Machine-learning estimates, not calculations

Si-I, interstitial Fe adjacent to Co at a substitutional site
functional: ML-estimated HSE
pairing energy for Co_{Si}^{-1} + Fe_{i}^{0} ⇌ (Co_{Si}–Fe_{i})^{-1} (positive if bound): 0.57 eV

zinc-blende BN, Mo-on-B substitution adjacent to a Ge-on-B substitution
functional: surrogate HSE
pairing energy for Ge_{B}^{-1} + Mo_{B}^{-1} ⇌ (Ge_{B}–Mo_{B})^{-2} (positive if bound): 1.37 eV

3C-CSi, Nb-on-C substitution adjacent to a Be-on-C substitution
functional: estimated HSE
pairing energy for Be_{C}^{-1} + Nb_{C}^{+1} ⇌ (Be_{C}–Nb_{C})^{0} (positive if bound): 1.32 eV

theta-Al2O3, interstitial Li adjacent to interstitial F
functional: ML-HSE
pairing energy for neutral pair from neutral constituents (positive if bound): 6.02 eV

zinc-blende InP in F-43m, Ca on In's site next to Y on In's site
functional: ML-estimated HSE
pairing energy for Ca_{In}^{-1} + Y_{In}^{0} ⇌ (Ca_{In}–Y_{In})^{-1} (positive if bound): -0.04 eV

β-Si3N4 in P63/m, vacancy of Si next to interstitial Be
functional: ML-HSE
pairing energy for v_{Si}^{-4} + Be_{i}^{+2} ⇌ (v_{Si}–Be_{i})^{-2} (positive if bound): 6.64 eV

monoclinic HfO2, Ba-on-Hf substitution adjacent to an As-on-O substitution
functional: ML-estimated HSE
pairing energy for As_{O}^{-1} + Ba_{Hf}^{-2} ⇌ (As_{O}–Ba_{Hf})^{-3} (positive if bound): -0.14 eV

wurtzite OZn in P6_3mc, La-on-Zn substitution adjacent to a B-on-Zn substitution
functional: ML-predicted HSE
pairing energy for B_{Zn}^{+1} + La_{Zn}^{+1} ⇌ (B_{Zn}–La_{Zn})^{+2} (positive if bound): -0.09 eV

wurtzite AlN in P63mc, Se on N's site next to Si on Al's site
functional: ML-HSE
pairing energy for neutral pair from neutral constituents (positive if bound): 1.76 eV

molybdenite (MoS2) in P6_3/mmc, interstitial C adjacent to a Hf-on-Mo substitution
functional: ML-HSE
pairing energy for neutral pair from neutral constituents (positive if bound): 2.73 eV

ordered Hf0.5Zr0.5O2 in Pc, Si-on-Zr substitution adjacent to a Ge-on-Zr substitution, ordered arrangement of the alloy atoms
functional: ML-HSE
pairing energy for Ge_{Zr}^{0} + Si_{Zr}^{+1} ⇌ (Ge_{Zr}–Si_{Zr})^{+1} (positive if bound): 0.56 eV

β-Ga2O3, N-on-O substitution adjacent to an Al-on-Ga substitution
functional: ML-estimated HSE
pairing energy for Al_{Ga}^{0} + N_{O}^{+1} ⇌ (Al_{Ga}–N_{O})^{+1} (positive if bound): -0.15 eV